Estimates for ideal, clean interfaces

Fm-3m PbS(110) on R-3m NaYS2(10-14)
functional: surrogate r2SCAN+rVV10
work of separation (WoS): 0.57 J m-2

V₂O₅(001) grown on Sr₃As₄(010)
functional: surrogate r2SCAN+rVV10
work of separation (WoS): 1.54 J m-2

TaO₂(100) grown on CaPtF₆(112̄0)
functional: surrogate r2SCAN+rVV10
remark: this method failed a lab check: work of separation
work of separation (WoS): 2.39 J m-2

Pbcn FeAl3Si2(110) on I4/mmm MoSi2(101)
functional: surrogate r2SCAN+rVV10
work of separation (WoS): 3.09 J m-2

YH₂(111) grown on ZrSe₂(0001)
functional: surrogate r2SCAN+rVV10
remark: this method failed a lab check: work of separation
work of separation (WoS): 1.69 J m-2

SrGa₄(112) grown on TbMg(100)
functional: surrogate r2SCAN+rVV10
work of separation (WoS): 2.25 J m-2

BaPd(010) grown on CdF₂(110)
functional: surrogate r2SCAN+rVV10
remark: this method failed a lab check: work of separation
work of separation (WoS): 1.51 J m-2

Zr₅Te₆(101̄0) grown on CaH₂(001)
functional: surrogate r2SCAN+rVV10
remark: this method failed a lab check: work of separation
work of separation (WoS): 0.55 J m-2

NiGe(001) grown on LuPd(110)
functional: surrogate r2SCAN+rVV10
work of separation (WoS): 2.56 J m-2

Pd(001) on Zr-ended SrZrO3(010) (orthorhombic perovskite structure)
functional: surrogate r2SCAN+rVV10
remark: this method failed a lab check: a work of adhesion's change between two substrates
interfacial cleavage energy: 1.46 J m-2

RbSmO₂(0001) grown on Sb₂Te₃(0001)
functional: surrogate r2SCAN+rVV10
work of separation (WoS): 0.32 J m-2

Na₂S(110) grown on BAs(110)
functional: surrogate r2SCAN+rVV10
work of separation (WoS): 0.78 J m-2

Tm(0001) grown on RbH(100)
functional: surrogate r2SCAN+rVV10
remark: this method failed a lab check: work of separation
work of separation (WoS): 0.97 J m-2

LaMg(100) grown on SrHfO₃(001)
functional: surrogate r2SCAN+rVV10
remark: this method failed a lab check: work of separation
work of separation (WoS): 1.39 J m-2

R-3m RbTmS2(10-11) on R-3m RbSmS2(10-11)
functional: surrogate r2SCAN+rVV10
work of separation (WoS): 0.62 J m-2

Th(100) grown on GdSb(100)
functional: surrogate r2SCAN+rVV10
work of separation (WoS): 2.48 J m-2

cubic CuI(100) grown on Cu₂HgSiTe₄(001)
functional: surrogate r2SCAN+rVV10
work of separation (WoS): 0.79 J m-2

triclinic HfZrO₄(110) [baddeleyite (110)] grown on YPO₄(110)
functional: surrogate r2SCAN+rVV10
work of separation (WoS): 1.6 J m-2

ScSe(100) grown on CaMgC₂O₆(101̄4)
functional: surrogate r2SCAN+rVV10
remark: this method failed a lab check: work of separation
work of separation (WoS): 0.71 J m-2

BaSrTi₂O₆(100) [perovskite (110)] grown on BaCu₄S₃(011)
functional: surrogate r2SCAN+rVV10
work of separation (WoS): 0.67 J m-2

Sm₂O₂Se(011̄1) grown on ZnSe(110)
functional: surrogate r2SCAN+rVV10
work of separation (WoS): 0.49 J m-2

YB₄(100) grown on Hf₂Si(211)
functional: surrogate r2SCAN+rVV10
work of separation (WoS): 2.86 J m-2

I4/mcm Ta2B(211) on Imm2 Cu2GeTe3(010)
functional: surrogate r2SCAN+rVV10
work of separation (WoS): 2.33 J m-2

I4/mmm Sr2ZnN2(001) on P-4m2 InGaP2(112) [zincblende (110)]
functional: surrogate r2SCAN+rVV10
work of separation (WoS): 0.58 J m-2